Estimated by a model fitted to DFT

At the ML-estimated r²SCAN level, interstitial W diffusion in monoclinic HfO₂ (q=+4) shows a migration barrier of 2.69 eV. According to surrogate HSE06, a Li–Ag defect pair (Liᵢ–Ag_Si) in 4H-SiC (P6₃mc, #186) has an association energy for neutral pair from neutral constituents (> 0 is attractive) of 3.46 eV.